Estimated by a model fitted to DFT

{"compound": "α-quartz SiO2", "system": "Be on Si's site next to interstitial K", "method": "ML-estimated HSE06", "binding energy, neutral complex from neutral partners [eV]": 7.33}
{"compound": "InGaZnO4", "space_group": "P2/m", "system": "iron at a gallium site next to a V_O vacancy, an ordered alloy", "method": "ML-predicted HSE06", "fixed-charge binding energy (q = -1) [eV]": 0.47}